Predictions of a model fitted to DFT for known or invented materials (not simulated directly):

Within ML-r2SCAN+U, MgTi3Mn3WO13 (R3m) is found to have a valence-band hole effective mass of 8.4 m₀.
Within ML-r2SCAN+rVV10 with HSE06 band edges, P6322 SrTa4O11(11-20) on Pm-3m BaSnO3(100) is found to have a VBM of the film relative to the substrate of -0.12 eV.
Within ML-r2SCAN+rVV10, Ge35Sb47Te18 glass (remark: a learned potential made the glass) is found to have a formation energy of 0.12 eV per atom.
Within ML-r2SCAN+rVV10 with HSE06 band edges, Mo(110) on MgO(001) (rock salt structure) is found to have a ΦBn of 3.05 eV.
Zn2Cd3SO6 (C2/m) was studied in ML-HSE06, where its predicted energy gap equals 0.87 eV.
the ZnCdS (Zn fraction 0.5)–GaAsSb (Sb fraction 0.375) heterointerface, coherently strained to (110)-oriented Si was studied in ML-HSE06 with spin–orbit coupling (remark: this method failed a lab check), where its VBM of the first layer relative to the second layer equals -2.11 eV.
C6H4F2N2O (C2/c, monoclinic) was studied in ML-r2SCAN+rVV10, where its valence-band hole effective mass equals 6.0 m₀.
Within ML-r2SCAN+rVV10 and HSE06, RbVP2S7 (C2, monoclinic) is found to have a total (electronic + ionic) dielectric constant of 10.1.